| Compound | Theory | Remark | Electron barrier [eV] |
|---|---|---|---|
| a-SiZnO3 in contact with GaN | ML-r²SCAN with hybrid band edges | a learned potential made the glass; this method failed a lab check | 1.89 |
| a-Ti0.6Sn0.4O2 in contact with GaN | ML-r²SCAN with hybrid band edges | a learned potential made the glass; this method failed a lab check | 0.36 |
| a-Mg0.7Al0.3O1.15 in contact with ML MoTe2 | ML-r²SCAN with hybrid band edges | a learned potential made the glass; this method failed a lab check | 2.37 |
| a-Ta0.8Si0.2O1.6 in contact with ML WS2 | ML-r²SCAN with hybrid band edges | a learned potential made the glass; this method failed a lab check | 0.94 |
| a-Sc0.9Ti0.1O1.55 in contact with ML WS2 | ML-r²SCAN with hybrid band edges | a learned potential made the glass; this method failed a lab check | 2.07 |
| a-Ho0.8Ta0.2O1.7 in contact with 4H-SiC | ML-r²SCAN with hybrid band edges | a learned potential made the glass; this method failed a lab check; 4f levels left out | 0.20 |
| amorphous Al0.7Si0.3O1.2N0.3 on 4H-SiC | ML-r²SCAN with hybrid band edges | a learned potential made the glass; this method failed a lab check | 1.25 |
| amorphous Si0.9Zn0.1O1.9 on SiGe | ML-r²SCAN with hybrid band edges | a learned potential made the glass; this method failed a lab check | 3.09 |
| amorphous Mg2Sc2O5 on InAs | ML-r²SCAN with hybrid band edges | a learned potential made the glass; this method failed a lab check | 3.30 |
| amorphous V2O5 on InGaAs2 | ML-r²SCAN with hybrid band edges | a learned potential made the glass; this method failed a lab check | 1.25 |
| a-Hf0.7Sn0.3O1.71N0.19 in contact with ML WS2 | ML-r²SCAN with hybrid band edges | a learned potential made the glass; this method failed a lab check | 0.67 |
| a-PO1.29N0.14 in contact with 4H-SiC | ML-r²SCAN with hybrid band edges | a learned potential made the glass; this method failed a lab check | 4.10 |
| a-Hf0.7Nb0.3O1.31N0.56 in contact with GaN | ML-r²SCAN with hybrid band edges | a learned potential made the glass; this method failed a lab check | 0.49 |
| a-Sr0.8La0.2O1.1 in contact with GaN | ML-r²SCAN with hybrid band edges | a learned potential made the glass; this method failed a lab check | 1.12 |
| amorphous La0.8In0.2O1.5 on 4H-SiC | ML-r²SCAN with hybrid band edges | a learned potential made the glass; this method failed a lab check | -0.48 |
| a-SbO1.52N0.65 in contact with 4H-SiC | ML-r²SCAN with hybrid band edges | a learned potential made the glass; this method failed a lab check | -0.10 |
| a-NdO1.09N0.27 in contact with 4H-SiC | ML-r²SCAN with hybrid band edges | a learned potential made the glass; this method failed a lab check; 4f levels left out | -0.41 |
| a-Si0.7Ge0.3O2 in contact with ML WSe2 | ML-r²SCAN with hybrid band edges | a learned potential made the glass; this method failed a lab check | 1.46 |
| a-Ti0.6Nb0.4O2.2 in contact with GaN | ML-r²SCAN with hybrid band edges | a learned potential made the glass; this method failed a lab check | 0.70 |
| a-B0.8Sr0.2O1.4 in contact with GaN | ML-r²SCAN with hybrid band edges | a learned potential made the glass; this method failed a lab check | 3.55 |
| amorphous Sr0.8Zr0.2O1.2 on SiGe3 | ML-r²SCAN with hybrid band edges | a learned potential made the glass; this method failed a lab check | 1.78 |
| a-Tm0.7Pr0.3O1.29N0.14 in contact with GaN | ML-r²SCAN with hybrid band edges | a learned potential made the glass; this method failed a lab check; 4f levels left out | 1.33 |
| a-Ho2Ti2O7 in contact with GaN | ML-r²SCAN with hybrid band edges | a learned potential made the glass; this method failed a lab check; 4f levels left out | 1.05 |
| a-Al0.9Ho0.1O1.5 in contact with 4H-SiC | ML-r²SCAN with hybrid band edges | a learned potential made the glass; this method failed a lab check; 4f levels left out | 0.95 |
| a-Al0.5Y0.5O1.09N0.27 in contact with 4H-SiC | ML-r²SCAN with hybrid band edges | a learned potential made the glass; this method failed a lab check | 0.45 |
| a-Al0.6Si0.4O1.7 in contact with 4H-SiC | ML-r²SCAN with hybrid band edges | a learned potential made the glass; this method failed a lab check | 1.69 |
| a-Sc0.7Si0.3O1.41N0.16 in contact with GaSb | ML-r²SCAN with hybrid band edges | a learned potential made the glass; this method failed a lab check | 2.53 |
| a-Ga0.9P0.1O1.6 in contact with GaN | ML-r²SCAN with hybrid band edges | a learned potential made the glass; this method failed a lab check | 0.86 |
| a-B0.8Hf0.2O1.6 in contact with GaN | ML-r²SCAN with hybrid band edges | a learned potential made the glass; this method failed a lab check | 3.85 |
| amorphous La0.6Sc0.4O1.5 on GaN | ML-r²SCAN with hybrid band edges | a learned potential made the glass; this method failed a lab check | 1.73 |
| a-Ga2O3 in contact with Ga2AsSb | ML-r²SCAN with hybrid band edges | a learned potential made the glass; this method failed a lab check | 0.24 |
| a-Mg0.7Zr0.3O1.3 in contact with Si | ML-r²SCAN with hybrid band edges | a learned potential made the glass; this method failed a lab check | 1.61 |